Cu₂VO₇N in #8 was studied in ML-r²SCAN and HSE06, where its birefringence equals 0.242.
SnBa₃O₄ in #31 was studied in ML-r²SCANh, of the electrons alone, at long wavelengths, where its birefringence equals 0.066.